ML-r2SCAN+rVV10 gives Mg₄Te₃S in Pmn2₁ (evaluated at temperature T = 300 K) an isotopically pure lattice thermal conductivity of 6.9 W/(m K). an ML model of a dielectric-dependent hybrid+SOC predicts that a NaTaO₃/Ba₀.₅Sr₀.₅Hf₀.₇₅Ti₀.₂₅O₃ heterostructure (substrate: CaTiO₃(001)) (remark: this method failed a lab check) has an electron barrier from the first layer into the second of 0.34 eV. ML-r2SCAN+rVV10 gives a (001) slab of sodium mercury indium telluride (NaHg₂InTe₄) in P-42m an ionization energy of 5.14 eV. ML-r2SCAN+rVV10 gives Ba₁₀Na₁₅Li₁₀Pa₆Sb₉O₁₀ in C2/m a plasma frequency of 1.00 eV. ML-r2SCAN+rVV10 predicts that Cd4ZnTe5 in R3m has a mean lattice thermal conductivity with one isotope of each element at 300 K by the Boltzmann equation in r2SCAN of 3.6 W/(m K). ML-r2SCAN+rVV10 predicts that glassy (ZrO₂)₀.₅₅₆(Nb₂O₅)₀.₂₃₅(WO₃)₀.₂₁ (remark: a learned potential made the glass) has a Young's modulus of 81 GPa. ML-DFT-r2SCAN gives a (001) slab of strontium iron cobalt boride (SrFe₂Co₂B) in Cmm2 an adsorption energy of CH3 by r2SCAN of 0.05 eV. ML-r2SCAN with HSE06 band edges gives interstitial Au in MgS in Fm-3m (remark: further charges may be stable) a transition level above valence band (+1/0) of 3.17 eV. ML-DFT-r2SCAN gives a (010) slab of niobium tungsten telluride (NbWTe₄) in Cm a surface energy of 0.63 J/m². ML-r2SCAN+rVV10 gives a stack of two Ca(OH)₂ monolayers (remark: this method failed a lab check) a work of separation of 0.461 J/m². ML-DFT-r2SCAN gives a (210) slab of KTP-type TlTiO(AsO₄) a surface energy of 0.65 J/m². ML-HSEsol predicts that LiBSiSe₄ in I222 has a formation energy of -0.60 eV per atom. an ML model of a dielectric-dependent hybrid+SOC predicts that a SrTiO₃/SrSnO₃ heterostructure (substrate: SrTiO₃(001)) (remark: this method failed a lab check) has a hole barrier from the first layer into the second of 1.05 eV. ML-DFT-r2SCAN gives Vac_As (q = 0) in As₁₅CuSn₄ in P4/mmm (As-rich conditions) a formation energy of 0.21 eV. ML-HSE06 on a learned potential's paths predicts that Cu migration by the vacancy mechanism in Cu2GaSiSe2S2 in C2 (charge: 1, path: the easiest) has a migration barrier of 0.75 eV. ML-r2SCAN+rVV10 with HSE06 band edges gives Fdd2 Ag2O3(010) on Fd-3m Si(111) a valence offset (film less substrate) of -1.10 eV. ML-DFT-r2SCAN gives intermetallic Ta₆W₅Hg₂ in I4/mmm an estimated band gap of 0.00 eV. ML-DFT-r2SCAN gives a dilute Ga dopant in Rh a heat of solution from its element of -1.23 eV. an ML model of a learned potential predicts that glassy Si₂₂Te₇₈ has a density of 4.74 g/cm³. ML-DFT-r2SCAN predicts that a (118) slab of intermetallic MnGaPt₁₄ in P4/mmm has an adsorption energy of F by r2SCAN of -0.03 eV. ML-r2SCAN+rVV10 predicts that P6/mmm YGa2(0001) on Fm-3m Rb2TeCl6(111) (remark: this method failed a lab check) has a work of separation of 1.97 J/m². ML-r2SCAN+rVV10 predicts that the (101) surface of ZnSnSb2 in I-42d (from the bulk band edges) has an ionization energy of 4.34 eV. ML-r2SCAN with hybrid band edges predicts that the a-Ga₀.₆Ca₀.₄O₁.₁₁N₀.₁₂/4H-SiC interface (remark: a learned potential made the glass; this method failed a lab check) has an electron barrier of -0.74 eV. ML-DFT-r2SCAN predicts that a dilute W solute in Mn in P4132 has a heat of solution from its element of 0.62 eV.